Within ML-DFT-r2SCAN, Hf$_5$Zr$_3$Ti in P$\bar{6}$2m is found to have a ρ$_0$ × λ of 17.4 ×10⁻¹⁶ Ω m².